Formula; Symmetry; Case; Method; Remark; Result
BaNa2SnS4; P3121; -; ML-r²SCAN+rVV10; -; formation energy -1.40 eV/atom
amorphous SiₓGe₁₋ₓO₂ (x = 0.7) gate dielectric on Si; -; -; ML-r²SCAN with hybrid band edges; "a learned potential made the glass; this method failed a lab check"; conduction band discontinuity (Si₀.₇Ge₀.₃O₂ relative to Si) 2.26 eV
CdSe–Al₀.₃₁₂₅Ga₀.₆₈₇₅As₀.₅Sb₀.₅ heterointerface grown on GaAs(110); -; -; ML-HSE06 + spin-orbit coupling; this method failed a lab check; conduction band offset of Al₀.₃₁₂₅Ga₀.₆₈₇₅As₀.₅Sb₀.₅ with respect to CdSe 0.88 eV
SrTiZnAsO₃F₅; P6̄, No. 174; -; ML-r²SCAN; -; static εr 15.0
amorphous Zr₁₆.₃Al₁₃.₁Ti₆O₆₄.₅; -; -; ML-r²SCAN+rVV10; a learned potential made the glass; formation energy -3.45 eV/atom
K2CuO2; Immm; (112) surface, from the bulk band edges; ML-r²SCAN+U; -; ionisation energy 3.39 eV
KTi₂N₃; Pm, No. 6; -; ML-r²SCAN; -; formation energy -1.43 eV/atom
Sr₂InBiO₅; Ima2, No. 46; In on the Bi site (In_Bi), optimal growth conditions for forming the defect; ML-r²SCAN with HSE06 band edges; further charges may be stable; formation energy for EF in the middle of the band gap 0.52 eV